Rough figures, taken from calculations and perturbed at random.

Density functional theory with approximate r²SCAN puts the migration barrier for 3D percolation for interstitial C (Cᵢ) diffusion in fcc Ir at 2.05 eV.
Q: What is the approximate HSE06 migration energy along [0 0 1] for interstitial Ar (Arᵢ) diffusion in zircon-type ZrSiO₄ (charge state 0) (remark: In r2SCAN a form with the displaced host atom further from the guest, or the host further rearranged, lies up to 0.2 eV below the lowest compact form)? A: 0.3 eV.
Approximate r²SCAN predicts the minimum energy found with respect to the nearest pair for charge +1 and defect–defect distance 3.75 Å for the Ti-F pair (TiZr–FO) in m-ZrO₂ to be -0.17 eV.
Approximate r2SCAN+rVV10 with HSE06 band edges band offset CBM(TmOI) − CBM(Cu₂CdSnS₄) for TmOI(001) (P4/nmm) grown on Cu₂CdSnS₄(001) (I4̄2m) (remark: 4f levels left out): 1.0 eV.
For reference, the approximate HSE06 + spin-orbit coupling band offset CBM(In₀.₈₁₂₅Al₀.₁₈₇₅As) − CBM(In₀.₁₈₇₅Ga₀.₈₁₂₅As₀.₉₃₇₅Sb₀.₀₆₂₅) for the In₀.₁₈₇₅Ga₀.₈₁₂₅As₀.₉₃₇₅Sb₀.₀₆₂₅/InₓAl₁₋ₓAs (x = 0.8125) heterojunction, coherently strained to (001)-oriented InP is 0.08 eV.
For the migration energy along [0 0 1] for interstitial Sb (Sbᵢ) diffusion in ordered ferroelectric HfZrO₄ (charge state -1) (remark: In r2SCAN a form with the displaced host atom further from the guest, or the host further rearranged, lies up to 0.4 eV below the lowest compact form), the approximate r²SCAN value is about 1.2 eV.
Evaluating the complex binding energy (positive if bound) for neutral pair from neutral constituents for the F-Cl pair (FS–ClS) in molybdenite (MoS₂) (P6₃/mmc) with approximate HSE06 gives about 0.75 eV.
The approximate HSE06 prediction for the migration barrier for 3D percolation of Ge migration by the interstitial mechanism in Y2O3 (Ia-3, bixbyite, charge +4) is about 2.44 eV.
If approximate HSE06 is used for interstitial Pd (Pdᵢ) diffusion in diamond-cubic Si (charge state 0), the resulting migration barrier for 3D percolation is 0.3 eV.
The unrelaxed W_ad that approximate r²SCAN assigns to largely disordered Ru3Lu on amorphous ZrO2 with 4.5 O/nm² between them (remark: a learned potential made the glass) is 4.16 J/m2.
Note on an Al(111) contact to 1L InSe: work per unit area to rigidly separate the interface with approximate r2SCAN+rVV10 is 0.33 J/m2.
In the approximate HSE06 description of N on O's site next to N on O's site in α-quartz GeO2 (P3121), the complex binding energy (positive if bound) for neutral pair from neutral constituents is about 1.77 eV.
The approximate HSE06 functional places the (4+/6+) charge transition level above the VBM for the S-S pair (SO–SO) in m-HfO₂ (remark: S_O–S_O(+6) may not be converged; the host may rearrange around S_O–S_O(+6); a level of S_O–S_O may be missing) at about 0.44 eV.
For C on O's site next to F on O's site in monoclinic ZrO2 (P21/c), the approximate r²SCAN metastable (2+/3+) charge transition level above the VBM is about 1.52 eV.
The approximate HSE06 prediction for the complex binding energy (positive if bound) for neutral pair from neutral constituents of the Zn-S pair (ZnGa–SAs) in CuAu-type InGaAs₂ (an ordered alloy) is about 0.81 eV.
